# Estimates from a network trained on simulations for possibly hypothetical materials (not calculations)

When C13H16S5 (P2_1, No. 4) is calculated with ML-r2SCAN+rVV10, the predicted direct band gap is 2.17 eV.

When SrSbIrO6 (P-31c, No. 163) is calculated with ML-HSE06, the predicted direct band gap is 1.52 eV.

When Sr5Ca3Mn3Zr5O24 (P1) is calculated with ML-r2SCAN+U, the predicted direct band gap is 1.95 eV.

We ran ML-r2SCAN+U on Mn2Zr5O12 (manganese zirconium oxide) (P-1, No. 2) and found that its predicted direct band gap is 3.11 eV.